Cu2TiF6 (P42/mnm)
functional: ML-r²SCAN
shear modulus μ: 14.8 GPa

YSc$_{2}$Au$_{4}$Zn (R-3m, No. 166)
functional: ML-r²SCAN
shear modulus μ: 23.7 GPa

Mg$_{5}$NiPd$_{4}$ (P4/mmm, No. 123)
functional: ML-r²SCAN
shear modulus μ: 39.4 GPa

Sc$_{5}$Hf$_{5}$Si$_{6}$ (Amm2, No. 38)
functional: ML-GGA-PBEsol
shear modulus μ: 80 GPa